Machine-learning estimates for real and hypothetical materials.

Q: What does ML-r2SCAN+rVV10 give for ZrTiTe4 in bilayer form (remark: this method failed a lab check)?
A: The work of adhesion (Wad) is 0.343 J/m².